Estimated by a model fitted to DFT

crystal; method; remark; work of separation [J/m²]
MoO2 (100) (P42/mnm) with a ZrSi2 (010) (Cmcm) overlayer; ML-predicted r2SCAN+rVV10; -; 2.42
CoAl (100) (Pm-3m) with a Pb (100) (Fm-3m) overlayer; ML-predicted r2SCAN+rVV10; -; 3.01
Pnma YCuS2(100) on Pnnm In4Se3(010); ML-predicted r2SCAN+rVV10; -; 0.49
P-3m1 SrZn2P2(0001) on Fm-3m K2PdCl6(111); ML-predicted r2SCAN+rVV10; -; 0.77
HoHg (111) (Pm-3m) with a MoP (10-10) (P-6m2) overlayer; ML-predicted r2SCAN+rVV10; -; 2.74
P6/mmm YCu5(11-21) on Fm-3m Pd(111); ML-predicted r2SCAN+rVV10; -; 4.12
WC (10-11) (P-6m2) with a MgB2 (0001) (P6/mmm) overlayer; ML-predicted r2SCAN+rVV10; -; 4.94
SiC (110) (F-43m) with an IrO2 (110) (P42/mnm) overlayer; ML-predicted r2SCAN+rVV10; this method failed a lab check: work of separation; 3.56
Fdd2 Y3Ge5(011) on Fd-3m SrPd2(100); ML-predicted r2SCAN+rVV10; -; 2.57
GaF3 (01-12) (R-3c) with a LaCu2 (10-10) (P6/mmm) overlayer; ML-predicted r2SCAN+rVV10; this method failed a lab check: work of separation; 2.18
ScTe (10-10) (P63/mmc) with a Ta2C (0001) (P-3m1) overlayer; ML-predicted r2SCAN+rVV10; -; 1.56
Ga(010) on TeO2(101) (paratellurite structure); ML-predicted r2SCAN+rVV10; this method failed a lab check: a work of adhesion's change between two substrates; 0.63
TbHg (100) (Pm-3m) with a Nb (110) (Im-3m) overlayer; ML-predicted r2SCAN+rVV10; -; 3.03
Tc (0001) (P63/mmc) with a V5Si3 (110) (I4/mcm) overlayer; ML-predicted r2SCAN+rVV10; -; 5.31
Rh (111)–Ta-terminated Ta2N (0001) (ε-Fe2N type) interface; ML-predicted r2SCAN+rVV10; this method has passed no lab check, and failed one on pairs that react; 6.33
Fm-3m Ac(100) on P63/mmc MgMoN2(10-12); ML-predicted r2SCAN+rVV10; this method failed a lab check: work of separation; 2.34